Machine-learning estimates, not calculations

## MgO, nearest-neighbor Zn_Mg–Zn_Mg pair
ML-predicted HSE06 results
remark: shallow levels aren't counted
transition level above valence band (+2/+1): 0.49 eV